Surrogate-model predictions

[ML-HSE06] monoclinic HfO2 [P21/c], nearest-neighbor pair of an extra, interstitial Fe atom and Hf in place of one O atom: complex binding energy, Hf_O(+2) + Fe_i(+1) → Hf_O–Fe_i(+3) = 0.82 eV
[surrogate HSE06] alpha-quartz SiO2 [P3221], As_O substitution next to Be on the Si site: binding energy (positive if they attract) (Fermi level at the valence band's top) = 7.01 eV
[ML-HSE06] 3C-SiC [F-43m], Sb on the C site beside Ge in place of one Si atom: binding energy of the +1 complex = -0.18 eV
[surrogate HSE06] α-Al2O3, Fe in place of one Al atom paired with Ti at an Al site: neutral complex dissociation energy = 0.62 eV
[ML-HSE06] wurtzite GaN, Ca_Ga-Cu_i complex: binding energy for E_F pinned at mid-gap = 0.89 eV